Crystal	Method	Remark	Reversible work of separation per unit interface area [J/m2]
CoI₂ bilayer	ML-r²SCAN+rVV10	this method failed a lab check	0.217
AlTeI bilayer	ML-r²SCAN+rVV10	this method failed a lab check	0.187
V₂Se bilayer	ML-r²SCAN+rVV10	this method failed a lab check	0.489
ScAgP₂S₆ bilayer	ML-r²SCAN+rVV10	this method failed a lab check	0.242
Ta₃SiTe₆ bilayer	ML-r²SCAN+rVV10	this method failed a lab check	0.362
GeB₂ bilayer	ML-r²SCAN+rVV10	this method failed a lab check	0.375
CrAgP₂S₆ bilayer	ML-r²SCAN+rVV10	this method failed a lab check	0.252
Ca₂O bilayer	ML-r²SCAN+rVV10	this method failed a lab check	0.436
bilayer AgNH3I	ML-r²SCAN+rVV10	this method failed a lab check	0.303
MnCoTe₄ bilayer	ML-r²SCAN+rVV10	this method failed a lab check	0.512
CdRhTe₄ bilayer	ML-r²SCAN+rVV10	this method failed a lab check	0.611
CoSb₂Te₄ bilayer	ML-r²SCAN+rVV10	this method failed a lab check	0.366
NbCrS₄ bilayer	ML-r²SCAN+rVV10	this method failed a lab check	0.339
LuBiTe₃ bilayer	ML-r²SCAN+rVV10	this method failed a lab check	0.283
NiS₂ bilayer	ML-r²SCAN+rVV10	this method failed a lab check	0.448
TaFeTe₄ bilayer	ML-r²SCAN+rVV10	this method failed a lab check	0.360